Predictions of a model fitted to DFT for real and hypothetical materials:

The (100) surface of TaVMo4 in Cmmm was studied in ML-r2SCAN meta-GGA, where its surface energy equals 3.05 J/m2.
Within ML-r2SCAN meta-GGA, Hf₂O₈PtZn₂(100) surface in No. 12 is found to have a surface energy of 0.63 J/m2.
Within ML-r2SCAN meta-GGA, Cu₃Mg₃Sb₈(100) surface in No. 71 is found to have a surface energy of 0.38 J/m2.
The (001) surface of BaSr2Au8Sn3 in C2/m was studied in ML-r2SCAN meta-GGA, where its surface energy equals 0.59 J/m2.
The (21-34) surface of Lu3RhO6 in R-3 was studied in ML-r2SCAN+rVV10, where its surface energy equals 1.77 J/m2.
Within ML-r2SCAN meta-GGA, CeO₃Ra(010) surface in No. 12 is found to have a surface energy of 0.79 J/m2.
Within ML-r2SCAN meta-GGA, Cu₃Pd₃Pr₄Th₉Tl₂(211) surface in No. 62 is found to have a surface energy of 1.16 J/m2.
MoRu₇(202̄1) surface in No. 187 was studied in ML-r2SCAN meta-GGA, where its surface energy equals 3.18 J/m2.